Learned estimates of DFT results for known or invented materials (not simulated directly):

Crystal, Symmetry, System, Theory, Remark, Result
indium arsenide (001)–VPt₂ interface, -, -, ML-r2SCAN with HSE06 band edges, this method failed a lab check, Schottky barrier height for electrons -0.27 eV
Hf₅N₅P₃Ti₃, "P3̄m1, trigonal", -, ML-r2SCAN, -, electrical resistivity at 300 K 51 micro-ohm cm
Co₂Ni₃Th, "P6/mmm, hexagonal", -, ML-r2SCAN, -, estimated energy band gap 0.00 eV
solid solution of barium in copper at a temperature of 700 K, -, -, ML-r2SCAN, -, Gibbs energy of GB segregation -2.29 eV
ordered Sc₀.₁₂₅Ga₀.₈₇₅N, "Cm, monoclinic", Caᵢ, "an ML model of the study of a defect (r2SCAN, against HSE06's band edges)", further charges may be stable, ΔEf of the defect at midgap under optimal growth conditions for its formation 4.06 eV
ML palladium disulfide supported on zirconium silicon sulfide, -, -, ML-r2SCAN+rVV10, -, unrelaxed separation energy per unit area 0.29 J m-2
AgCuS, "Pnma, orthorhombic", "P_S, in the growth limit that most favours this defect", ML-r2SCAN with HSE06 band edges, further charges may be stable, formation energy with the Fermi level at midgap 1.10 eV
Hf30Cr7Hg3N36, Pmm2, -, ML-HSE06, -, estimated energy band gap 0.00 eV
amorphous Se₀.₇₇Te₀.₁Sb₀.₀₇Si₀.₀₆, -, -, ML-r2SCAN+rVV10, a learned potential made the glass, mass density (ρ) 4.45 g cm⁻³
Ga₂₁Pd₈Si₃Sm₈, "P4/mmm, tetragonal", -, ML-r2SCAN, 4f levels left out, estimated energy band gap 0.00 eV
F₆FeLiRb₂, "Fm3̄m, cubic", (3 1 1) surface plane, ML-r2SCAN+U, -, E_surf 0.42 J m-2
Ni₃O₅Ti, "R3̄m, rhombohedral", "V_O⁰, O-rich limit", ML-r2SCAN, -, defect formation enthalpy ΔHf 4.63 eV
amorphous Zn₀.₆₆Sn₀.₂₅Si₀.₀₉O₁.₃₄, -, -, ML-r2SCAN+rVV10, a learned potential made the glass, Young's modulus of elasticity 103 GPa
LaInO3/SrZrO3 on GdScO3(001), -, -, an ML model of a dielectric-dependent hybrid+SOC, this method failed a lab check, valence band offset (LaInO₃ relative to SrZrO₃) 0.77 eV
ML tin selenide supported on titanium carbide (100), -, -, ML-r2SCAN+rVV10, -, unrelaxed separation energy per unit area 0.75 J m-2
amorphous C₀.₅₈Nb₀.₄₂, -, -, ML-r2SCAN, a learned potential made the glass; the modulus is about 15% above a fully relaxed glass's, Young's modulus of elasticity 196 GPa
Al₉Au₃Dy₃Pt₉Sb₁₆, "R3, rhombohedral", -, ML-r2SCAN, -, G-modulus 47.6 GPa
barium magnesium tungstate (110) (Fm3̄m) grown on lutetium titanate (100) (Fd3̄m), -, -, ML-r2SCAN+rVV10 with HSE06 band edges, -, valence band offset (Ba₂MgWO₆ relative to Lu₂Ti₂O₇) 0.26 eV
GeNi₄O₈Ti, "Immm, orthorhombic", -, ML-r2SCAN+U, -, effective hole mass 2.38 m₀
VNi3 on BeTe(001), -, -, ML-r2SCAN, -, γ_int 1.37 J m-2
monolayer SnSe2 on HfN(100), -, -, ML-r2SCAN+rVV10 with HSE06 band edges, this method failed a lab check, Schottky barrier height for electrons 0.00 eV
Lu3Mg6Sc3GeO20, P1, -, ML-r2SCAN, -, CBM effective mass 6.3 m₀
amorphous Ti₀.₄₉Al₀.₂₆W₀.₂₅O₂.₁₂, -, -, ML-r2SCAN with HSE06's shift, a learned potential made the glass; this method failed a lab check, estimated E_Tauc 4.07 eV
PbSe₂Sn, "Pmc2₁, orthorhombic", -, ML-r2SCAN+rVV10, -, CBM effective mass 0.261 m₀